Machine-learning estimates, not calculations

Compound  Method  W_sep [J/m2]
P6₃/mmc C(0001)/Imma BaAg₂(112) stack  estimated r²SCAN+rVV10  0.53